Estimates from a network trained on simulations for real and hypothetical materials:

We ran ML-DD-RSH-CAM on Mg_{Lu} in Lu3B5O12 (Pmna) (remark: further charges may be stable) and found that its transition level above valence band (+1/0) is 0.70 eV.

When W_{Cu} in WCuBiS3 (P212121) is calculated with ML-HSE06 (remark: further charges may be stable), the transition level above valence band (+1/0) is 0.87 eV.

When Ni_{Bi} in BiBaSbO6 (P-31c) is calculated with ML-r2SCAN with HSE06 band edges (remark: further charges may be stable), the transition level above valence band (+1/0) is 1.32 eV.

We ran ML-r2SCAN+rVV10 with HSE06 band edges on N_{S} in ordered WSe0.5S1.5 (Pm) (remark: further charges may be stable) and found that its transition level above valence band (+1/0) is 0.01 eV.

When Se vacancy in Bi2TeSe2 (R3m) is calculated with ML-DD-RSH-CAM (remark: further charges may be stable), the transition level above valence band (+1/0) is 0.80 eV.

We ran ML-r2SCAN with HSE06 band edges on Sb_{Ge} in AlTlGeS3 (P21/m) (remark: further charges may be stable) and found that its transition level above valence band (+1/0) is 0.74 eV.

When Cl on O's site in GaTiO3 (P-31m) is calculated with ML-r2SCAN with HSE06 band edges (remark: further charges may be stable), the transition level above valence band (+1/0) is 2.66 eV.

We ran ML-HSE06 on P_{Se} in Pt2TlSe3 (P-3m1) (remark: further charges may be stable) and found that its transition level above valence band (+1/0) is 0.08 eV.